Values estimated by a neural network for materials that may not exist.

Compound & Space group & Functional & Young's modulus [GPa] \\
\hline
Zr₃NiPt₂Al₃ & P6̄2m & ML-r²SCAN & 192 \\
Rh₃Mg₂Ge & P4/mmm & ML-r²SCAN & 214 \\
CaMgZnN₂ & P3m1 & ML-r²SCAN & 209 \\
Ag₄Cd₃Os & P4/mmm & ML-r²SCAN & 86 \\